Estimates, from a fitted model

Columns: ML-estimated band gap energy [eV]; ML-estimated formation enthalpy [eV per atom]; ML-estimated Young's modulus [GPa]; ML-estimated melting point [K]; ML-estimated Debye characteristic temperature [K]
Al4 Se7 Sr1 is 3.46 -1.3 50 1395 240
Ca1 Nb1 O3 (space group No. 12) is 0.99 -3.1 200 2202 540
Sn0.29SeRu0.71 is 0.57 -0.43 130 1358 290
Cr(ClO3)3 is 2.96 -0.31 20 311 210
CuIn3As2S2 (space group P-4m2) is 0.74 -0.43 67 1203 250
Cu3.2Cs4.8SiSe6 (space group No. 31) is 2.26 -1.0 25 1047 150
Al1 Ba2 S5 Sb1 is 2.66 -1.6 48 1325 230
DyTi0.95Zr0.05TaO6 is 3.59 -3.4 200 2079 460
Eu0.85Ca0.15Cd2P2 is 1.26 -0.75 80 1352 260
Au2 Bi3 Br1 S7 is 1.02 -0.26 44 936 170
Mg0.18Zn0.5S0.82Se0.5 is 2.33 -0.73 80 1057 320
Al0.64Cd0.0013Ga0.23In0.1287N is 4.17 -1.2 270 2184 710
BiOBr0.43I0.57 is 1.83 -1.1 54 915 160
In1.6Co0.4O3 is 2.34 -1.8 180 1969 430
Hg2ZnO0.9S2.1 is 1.55 -0.61 56 1081 200
Co1 N2 O2 S2 is 2.76 -0.35 35 652 270
Sc0.7Y0.3N is 1.34 -2.1 360 2929 750
Cd3 Cl6 F20 N6 Na2 is 4.14 -1.3 17 380 190
B1 Cs1 is 2.23 0.10 17 885 130
CsZnP is 1.61 -0.54 59 1215 240
Hf0.39Ti0.61Se2 (space group No. 164) is 0.22 -1.3 57 1445 210
LiGa3TiSe4 is 1.36 -1.0 58 1163 240
K2 S3 Zn2 is 3.72 -1.2 47 1265 280
Cr4 Fe1 In1 S8 is 1.00 -0.8 100 1551 360